Compound, Functional, Remark, ΔEf [eV/atom]
"amorphous silicon-arsenic-tellurium-selenium (9 at.% Si, 18 at.% As, 47 at.% Te and 26 at.% Se)", ML-r2SCAN+D3, a learned potential made the glass, -0.01